Machine-learning estimates, not calculations

Calculations on a pair made of substitutional Ti and a N interstitial defect in Si (elemental silicon) with surrogate HSE (remark: shallow levels aren't counted) yield a transition level ε(+/0) measured from the VBM of 0.54 eV.
Calculations on migration of the Al_C–v_C pair in C (carbon) [Fd-3m] (diamond-cubic, q = 0) with surrogate r²SCAN yield a migration barrier of 7.37 eV.
Calculations on a pair made of a S atom occupying a P lattice site and a W atom occupying an In lattice site in InP (indium monophosphide) with ML-estimated HSE yield a pair binding energy for neutral pair from neutral constituents (positive if bound) of 0.5 eV.
Calculations on migration of the As interstitial in GaP (gallium monophosphide) (q = +1) with ML-predicted r²SCAN yield a migration barrier of 0.72 eV.
With ML-r²SCAN, we obtain for Br migration by the vacancy mechanism in AlN [P63mc] (wurtzite, on N's site, paired with a vacancy of N, charge +3) a migration barrier of 4.51 eV.
Calculations on migration of the Te_O–v_O pair in GeO₂ (germanium(IV) oxide) [P3₁21] (α-quartz, q = 0) with estimated r²SCAN yield a migration barrier of 3.54 eV.
Calculations on C on N's site next to Li on Si's site in beta-Si3N4 [P63/m] with ML-HSE yield a pair binding energy for EF at the VBM (positive if bound) of 3.83 eV.
Calculations on a pair made of a K atom occupying a La lattice site and a Li interstitial defect in hexagonal lanthanum sesquioxide with ML-predicted HSE yield a pair binding energy for EF at the CBM (positive if bound) of 0.05 eV.
With ML-predicted HSE, we obtain for a pair made of a Ca atom occupying a Hf lattice site and a P atom occupying an O lattice site in monoclinic hafnium(IV) oxide a pair binding energy for neutral pair from neutral constituents (positive if bound) of 4.13 eV.
With ML-estimated HSE, we obtain for a pair made of substitutional Bi and a Ni interstitial defect in Ge (germanium) a pair binding energy for (Bi_Ge–Niᵢ)⁺ formed from Bi_Ge⁺ + Niᵢ⁰ (positive if bound) of -0.1 eV.
Calculations on Si on Be's site next to Ti on Be's site in wurtzite BeO [P63mc] with ML-estimated HSE yield a pair binding energy for (Si_Be–Ti_Be)⁴⁻ formed from Si_Be²⁻ + Ti_Be²⁻ (positive if bound) of 0.97 eV.
Calculations on a pair made of a Nb atom occupying a Ga lattice site and a Be interstitial defect in beta-gallium sesquioxide with estimated HSE yield a pair binding energy for (Nb_Ga–Beᵢ)³⁺ formed from Nb_Ga⁺ + Beᵢ²⁺ (positive if bound) of -0.75 eV.
Calculations on migration of the N_F–v_F pair in CaF₂ (calcium difluoride) [Fm-3m] (fluorite-type, q = +1) with ML-estimated r²SCAN yield a migration barrier of 1.34 eV.
Calculations on Y on Si's site next to interstitial Cu in alpha-quartz SiO2 [P3221] with estimated HSE (remark: shallow levels aren't counted) yield a transition level ε(2+/+) measured from the VBM of 0.36 eV.
Calculations on a pair made of a Ba atom occupying a Hf lattice site and a Sr atom occupying a Hf lattice site in ordered Hf₀.₅Zr₀.₅O₂ [Pc] (ordered alloy phase) with ML-predicted HSE (remark: shallow levels aren't counted) yield a transition level ε(+/0) measured from the VBM of 0.69 eV.
Calculations on a pair made of a Lu atom occupying an In lattice site and a S atom occupying an As lattice site in CuAu-I ordered In₀.₅Ga₀.₅As (ordered alloy phase) with ML-estimated HSE yield a pair binding energy for (Lu_In–S_As)⁺ formed from Lu_In⁰ + S_As⁺ (positive if bound) of 0.16 eV.
Calculations on a pair made of a Cl atom occupying an O lattice site and a Cu interstitial defect in α-aluminum(III) oxide [R-3c] with surrogate HSE yield a pair binding energy for neutral pair from neutral constituents (positive if bound) of 2.62 eV.
Calculations on S migration by the interstitial mechanism in InGaZnO4 [P2/m] (ordered crystalline, charge -2) with estimated r²SCAN yield a migration barrier of 1.15 eV.
Calculations on a pair made of a Ni atom occupying a Ga lattice site and an O interstitial defect in GaAs (gallium monoarsenide) with ML-predicted HSE yield a pair binding energy for (Ni_Ga–Oᵢ)⁰ formed from Ni_Ga⁰ + Oᵢ⁰ (positive if bound) of 0.2 eV.
Calculations on migration of the Ge interstitial in BN (boron nitride) [F-43m] (zinc-blende, q = +4) with surrogate r²SCAN yield a migration barrier of 3.42 eV.
With surrogate HSE, we obtain for a pair made of a Cd atom occupying an Y lattice site and a Sn atom occupying an Y lattice site in cubic yttrium sesquioxide [Ia-3] (remark: shallow levels aren't counted) a transition level ε(0/2−) measured down from the CBM of 1.46 eV.
Calculations on a pair made of a Be atom occupying a Si lattice site and a Ni atom occupying a C lattice site in 3C-carborundum [F-43m] with ML-HSE yield a pair binding energy for (Be_Si–Ni_C)²⁺ formed from Be_Si⁰ + Ni_C²⁺ (positive if bound) of 3.71 eV.
With ML-estimated HSE, we obtain for a pair made of a Re atom occupying a Mo lattice site and a F interstitial defect in molybdenite (moly disulfide) [P6₃/mmc] (remark: shallow levels aren't counted) a transition level ε(0/−) measured down from the CBM of 0.07 eV.
With ML-predicted HSE, we obtain for a pair made of a Be atom occupying a Si lattice site and a W atom occupying a Hf lattice site in zircon-type hafnium(IV) silicate a pair binding energy for EF at midgap (positive if bound) of 1.34 eV.